Rough figures, taken from calculations and perturbed at random.

For an amorphous Ni0.50Si0.50 contact on Si (sample 3) with C in place of the Si atom at site 2 in the film (adjacent to 3 Ni and 2 Si), approximate r²SCAN (VASP, relaxed, force limit: 0.015) gives the ΔSBH for electrons as -0.1 eV.
Question: For As_Si at the a-Ti0.50Si0.50/Si contact (plane 4, site 1, 4 Si neighbours, sample 14), what is the ΔSBH for electrons in approximate HSE06 (VASP, unrelaxed, k points: 2)? Answer: about -0.60 eV.
In the case of Se substituting for Si in atomic plane 3 of the interface between amorphous Ti0.50(Si,Ge)0.50 and Si0.5Ge0.5 (site 2, coordinated by 1 Ge and 3 Si, sample 13), the ΔSBH for electrons from approximate HSE06 + spin-orbit coupling is -0.6 eV.
What does approximate r²SCAN (VASP, relaxed, k points: 4, spin orbit: False) give for the ΔSBH for electrons of an amorphous Ti0.50Si0.50 contact on Si (sample 3) with Sb in place of the Si atom at site 4 in the film (adjacent to 7 Ti and 3 Si)? 0.02 eV.
[approximate HSE06 + spin-orbit coupling] The ΔSBH for electrons for Al replacing Ge at site 3 of an amorphous Ti0.50(Si,Ge)0.50 film in contact with Si0.5Ge0.5 (sample 4, coordination: 4 Ti, 2 Ge, 1 Si) is about 0.2 eV.
At the approximate r²SCAN (VASP, relaxed) level, the ΔSBH for electrons for B substituting for Si in atomic plane 5 of the interface between amorphous Ti0.33(Si,Ge)0.67 and Si0.5Ge0.5 (site 1, coordinated by 1 Ge and 3 Si, sample 4) is about 0.92 eV.
Our approximate HSE06 + spin-orbit coupling estimate of the ΔSBH for electrons for C for Si in plane 2 (site 3, with 1 Ti and 4 Si as neighbours) at a contact of amorphous Ti0.62Si0.38 on Si, sample 1 is 0.1 eV.
If approximate r²SCAN (VASP, relaxed, k points: 4) is used for C in a void on the film side of the a-Ti0.50(Si,Ge)0.50/Si0.5Ge0.5 interface (sample 4, site 3, coordinated to 1 Ti and 2 Ge), the resulting ΔSBH for electrons is about 0.22 eV.
Q: What is the approximate r²SCAN (Ansatz, on VASP's structure, k points: 4) ΔSBH for electrons for the Sn dopant occupying Si site 2 in plane 1 of an amorphous Ti0.50Si0.50 contact to Si (2 Ti and 2 Si nearest neighbors, sample 10)? A: about 0.08 eV.
With approximate HSE06 (VASP, unrelaxed), the ΔSBH for electrons for substitutional Se on Si site 1, coordinated by 2 Ti and 2 Si, on the film side of the interface between Si and amorphous Ti0.50Si0.50 (wide sample 9) is 0.06 eV.
The approximate HSE06 + spin-orbit coupling number for the ΔSBH for electrons of B substituting for Ge in plane 4 (site 3, 2 Ge and 2 Si neighbors) at the a-Ti0.50(Si,Ge)0.50/Si0.5Ge0.5 interface, sample 1 is 0.9 eV.
